C10H10ClNS3 (P-1) by ML-r2SCAN+rVV10 shifted to the HSE06 gap → Abbe number Vd 10.8
C₁₆H₁₃P₃O₄S₂ (P1̄) by ML-r2SCAN+rVV10 shifted to the HSE06 gap → Abbe number Vd 17.8
Nb₂RbO₅F (P3m1) by ML-r2SCAN+U shifted to the HSE06 gap → Abbe number Vd 23.1
C₁₂H₂₀OSe₄ (P1̄) by ML-r2SCAN+rVV10 shifted to the HSE06 gap → Abbe number Vd 19.9
CuSO3 (C2/m) by ML-r2SCAN+rVV10 shifted to the HSE06 gap → Abbe number Vd 7.1
KP₄O₆I (P6/mmm) by ML-r2SCAN+rVV10 shifted to the HSE06 gap → Abbe number Vd 26.1
C12Ag18BaN8O10 (C2) by ML-r2SCAN+rVV10 shifted to the HSE06 gap → Abbe number Vd 10.0
AlGaLa₂O₆ (C2/m) by ML-r2SCAN shifted to the HSE06 gap → Abbe number Vd 45.5
Ag3(NO3)2(N3) (Cmc21) by ML-r2SCAN+U shifted to the HSE06 gap → Abbe number Vd 17.3
P₄O₆ (Fd3̄m) by ML-r2SCAN+rVV10 shifted to the HSE06 gap → Abbe number Vd 33.0
AlAcH₆ (R3̄m) by ML-r2SCAN shifted to the HSE06 gap → Abbe number Vd 20.6
SnPb₄F₁₀ (R3̄m) by ML-r2SCAN shifted to the HSE06 gap → Abbe number Vd 29.3
Ra2CuBr6 (Cmce) by ML-r2SCAN shifted to the HSE06 gap → Abbe number Vd 8.1
CuSbBO₅ (C2/c) by ML-r2SCAN shifted to the HSE06 gap → Abbe number Vd 26.5
Pr6OsO12 (R-3) by ML-r2SCAN shifted to the HSE06 gap → Abbe number Vd 14.8
Mn2In2BiBO8 (Pnma) by ML-r2SCAN+U shifted to the HSE06 gap → Abbe number Vd 22.8
RbSrBr2Cl (Cmcm) by ML-r2SCAN shifted to the HSE06 gap+SOC → Abbe number Vd 37.6
PbCoAs₂O₈ (R3̄) by ML-r2SCAN+U shifted to the HSE06 gap → Abbe number Vd 9.5
BaSeO₃ (P2₁/c) by ML-r2SCAN shifted to the HSE06 gap → Abbe number Vd 41.5
C5H7N3S (P21/c) by ML-r2SCAN+rVV10 shifted to the HSE06 gap → Abbe number Vd 20.9
CaXeF₉ (I4/m) by ML-r2SCAN+rVV10 shifted to the HSE06 gap → Abbe number Vd 14.2
RbTa(AsO4)2 (C2/m) by ML-r2SCAN shifted to the HSE06 gap → Abbe number Vd 36.2
ordered NaBr₀.₇₅I₀.₂₅ (Pm3̄m) by ML-r2SCAN+rVV10 shifted to the HSE06 gap → Abbe number Vd 32.1
C30H24N6 (P-1) by ML-r2SCAN+rVV10 shifted to the HSE06 gap → Abbe number Vd 15.1
RbBaAlH6 (F-43m) by ML-r2SCAN shifted to the HSE06 gap → Abbe number Vd 23.5
Ba4Lu2Cu2O9 (P-4n2) by ML-r2SCAN shifted to the HSE06 gap → Abbe number Vd 11.6
CaGeO4 (P-43m) by ML-r2SCAN shifted to the HSE06 gap+SOC → Abbe number Vd 47.9
RbOH (P2₁/m) by ML-r2SCAN shifted to the HSE06 gap → Abbe number Vd 50.1
Na₄Te₄O₂₆S₄ (P1̄) by ML-r2SCAN shifted to the HSE06 gap → Abbe number Vd 28.9
BeCs₃H₅ (I4/mcm) by ML-r2SCAN shifted to the HSE06 gap → Abbe number Vd 22.5
Pt₇Ta₂Hf₂Ca₂O₂₅ (P4̄b2) by ML-r2SCAN shifted to the HSE06 gap → Abbe number Vd 14.9
HfBa₆O₈ (Fm3̄m) by ML-r2SCAN+U shifted to the HSE06 gap → Abbe number Vd 30.6